Estimates, from a fitted model

The ML-estimated indentation hardness of FeONi is usually quoted as 2.6 GPa.